FeYB in P4/nmm was studied in ML-r2SCAN+rVV10, where its G-modulus equals 48.5 GPa.
A U antisite on the vanadium site in UV<sub>2</sub>O<sub>8</sub> in Cm (in the growth that favours it most) was studied in ML-r2SCAN with HSE06 band edges (remark: further charges may be stable), where its formation energy (E<sub>F</sub> = E<sub>g</sub>/2) equals 0.29 eV.
Within ML-HSE06 + spin-orbit coupling, the junction between CdSTe (Te content 6.25%) and GaAsSb (Sb content 50%) on a (001) InP substrate (remark: this method failed a lab check) is found to have an E<sub>c</sub>(GaAs<sub>0.5</sub>Sb<sub>0.5</sub>) - E<sub>c</sub>(CdS<sub>0.9375</sub>Te<sub>0.0625</sub>) of 0.43 eV.
IrNiSb<sub>6</sub>(100) in C2/m was studied in ML-r²SCAN, where its DFT-r2SCAN OH adsorption energy equals -0.01 eV.